Surrogate-model predictions

crystal & functional & remark & W$_{sep}$ [J m-2] \\
\hline
hexagonal NbSi$_2$(10-10)/cubic K$_2$O(111) junction & ML-predicted r²SCAN+rVV10 & this method failed a lab check: work of separation & 1.46 \\
c-BN(100)/orthorhombic CsCuO(100) junction & ML-predicted r²SCAN+rVV10 & - & 1.23 \\
fcc Cu(100)/cubic Fe(110) junction & ML-predicted r²SCAN+rVV10 & - & 3.57 \\
orthorhombic IrGe(001)/rock-salt MgO(100) junction & ML-predicted r²SCAN+rVV10 & this method failed a lab check: work of separation & 0.91 \\
monoclinic Nb$_2$Se(001)/body-centered tetragonal In(001) junction & ML-predicted r²SCAN+rVV10 & - & 0.86 \\
cubic MgRh$_2$O$_4$(111)/scheelite CaWO$_4$(101) junction & ML-predicted r²SCAN+rVV10 & - & 1.69 \\
bcc K(111)/cubic YIr$_2$(100) junction & ML-predicted r²SCAN+rVV10 & - & 1.41 \\
P21/c La2SiO5(100) on I-42d CaGeN2(110) & ML-predicted r²SCAN+rVV10 & - & 1.4 \\
hexagonal Zn(0001)/trigonal CdAs$_2$O$_6$(10-11) junction & ML-predicted r²SCAN+rVV10 & this method failed a lab check: work of separation & 1.03 \\